Properties predicted by machine learning for known or invented materials (not first-principles results):

* P-3m1 SrMg2As2(10-11) on Pnma GdGaO3(100): ML-r2SCAN+rVV10 (remark: this method failed a lab check) work of separation per unit area 1.00 J/m²
* ZrTiAl (space group P63/mmc): ML-r2SCAN+rVV10 bulk modulus 112 GPa
* tetragonal Ca3MnZn3NiO16 (space group P-42m): ML-r2SCAN+U and HSE06 optical dielectric constant 4.28
* cubic hafnium oxide (110)/tetragonal tribarium silicate (112), fit 2: ML-r2SCAN+rVV10 with HSE06 band edges valence-band edge of HfO2 above that of Ba3SiO5 -1.39 eV
* amorphous Ta50Hf35Al15 oxide: ML-r2SCAN (remark: a learned potential made the glass) DC dielectric constant 16.5
* monoclinic TaRhSe4 (space group P2/m): ML-r2SCAN+D4 shear modulus of elasticity 22.0 GPa
* orthorhombic Zr3BC2 (space group Cmcm): ML-r2SCAN, quasi-harmonic to first order average linear CTE at 300 K (r2SCAN) 5.6 ppm/K
* hexagonal Nb2MnNi3 (space group P6_3/mmc): ML-r2SCAN ΔH_f -0.20 eV/atom
* (1 0 0) tetragonal Co4Ga3Ir surface (space group P4/mmm): ML-r2SCAN work function 4.51 eV
* (1 0 1) tetragonal V7MnFe16Ga4Al4 surface (space group I4/mmm): ML-r2SCAN specific surface energy 2.61 J/m²
* amorphous Si0.8Hf0.2O1.71N0.19/gallium nitride interface: ML-r2SCAN with hybrid band edges (remark: a learned potential made the glass; this method failed a lab check) conduction band offset (barrier for electrons) 3.43 eV
* BiOCl (space group P4/nmm), (100) surface, from the bulk band edges: ML-r2SCAN ionization potential (IP) 6.65 eV
* triclinic Ca3Cu2AsCl2O7 (space group P-1): ML-HSE06 with spin-orbit coupling where it matters, over all directions electron effective mass m* 4.7 mₑ
* triclinic PbHf3O8 (space group P1), V_Hf×, Hf-rich chemical potentials: ML-r2SCAN E_f 15.25 eV
* trigonal Mn4ZnGeTe2O16 (space group P-31c): ML-r2SCAN+U and HSE06 optical dielectric constant 5.09
* 89.4SiO2·4.3Y2O3·4.3SrO·2.1Al2O3 glass: ML-r2SCAN (remark: a learned potential made the glass) E_form -3.01 eV/atom
* titanium nitride (110)–palladium diselenide monolayer interface: ML-r2SCAN+rVV10 with HSE06 band edges (remark: this method failed a lab check) Schottky barrier height for electrons 0.98 eV
* YScGaSbO7 (space group Imma), (101) surface, from the bulk band edges: ML-HSE06 ionization potential (IP) 7.25 eV
* copper (100)–tin monoxide monolayer interface: ML-r2SCAN+rVV10 unrelaxed work of separation W_sep 1.24 J/m²
* hexagonal Y2Zr6Ga2Ge5B15W4 (space group P-6m2), V_B×, B-rich chemical potentials: ML-r2SCAN E_f 1.54 eV
* RaSr7Si4O16 (space group P-62c): ML-r2SCAN static relative permittivity 11.9
* orthorhombic ScZr2Sb (space group Cmcm): ML-r2SCAN+rVV10 ω_p 2.60 eV
* monoclinic BaPtC7 (space group C2/m): ML-r2SCAN orientation-averaged linear expansion coefficient α(300 K) 8.3 ppm/K
* Sr16AlBi7Sc7TaO48 (space group P-1): ML-HSE06 estimated bandgap 3.30 eV
* monoclinic Mn2Pd3Au6 (space group C2/m), V_Pd×, Pd-rich chemical potentials: ML-r2SCAN E_f 1.04 eV
* 74GeO2·26ZnO glass: ML-r2SCAN+rVV10 (remark: a learned potential made the glass) Young's modulus (Y) 60 GPa
* hexagonal LaCo2Si (space group P6_3/mmc): ML-r2SCAN shear modulus of elasticity 43.8 GPa
* orthorhombic Ca3MnSe4 (space group Imma), at 300 kelvin: ML-r2SCAN+rVV10 isotopically pure lattice thermal conductivity 3.9 W/m·K
* hexagonal niobium diboride (0001) on orthorhombic BaCu2Se2 (101): ML-r2SCAN+rVV10 (remark: this method failed a lab check) work of separation per unit area 2.51 J/m²
* amorphous Al0.8Nd0.2O0.91N0.39/gallium nitride interface: ML-r2SCAN with hybrid band edges (remark: a learned potential made the glass; this method failed a lab check; 4f levels left out) conduction band offset (barrier for electrons) 1.75 eV
* (0 0 1) monoclinic Zr5Te8 surface (space group C2/m): an ML model of the study of adsorption in HSE06 (starting from r2SCAN's structures) HSE06-calculated hydrogen adsorption energy ΔE_H 0.07 eV
* triclinic C10Cl10N2S6 (space group P-1): ML-r2SCAN+rVV10 m_h* 5.0 mₑ